Surrogate-model predictions (not first-principles results):

Within ML-r2SCAN+rVV10 with HSE06 band edges, hexagonal CaIn2P2 (10-10)/rhombohedral LaAlO3 (10-14) is found to have a valence band offset ΔEv (positive if lower in LaAlO3) of 4.5 eV.
Within ML-r2SCAN+rVV10 with HSE06 band edges, orthorhombic ZnSb (100)/cubic BaSnO3 (110) is found to have a valence band offset ΔEv (positive if lower in BaSnO3) of 3.0 eV.
Within ML-r2SCAN+rVV10 with HSE06 band edges, I4/mmm Ba2SnO4(001) on P63/mmc Al5C3N(0001) is found to have a valence band offset ΔEv (positive if lower in Al5C3N) of -2.3 eV.
orthorhombic MgGeN2 (010)/tetragonal AgGaTe2 (101) was studied in ML-r2SCAN+rVV10 with HSE06 band edges, where its valence band offset ΔEv (positive if lower in AgGaTe2) equals -1.7 eV.